Learned estimates of DFT results for real and hypothetical materials.

Task: estimate the ML-r²SCAN+rVV10 result for amorphous W29Si24S38Te9 (remark: a learned potential made the glass).
Answer: mass density 6.36 g/cm3